Surrogate-model predictions

ML-predicted r2SCAN+rVV10 run on cubic Ir3Ge7(100) on a tetragonal molybdenum disilicide (001) substrate finished: ideal work of separation = 2.3 J/m²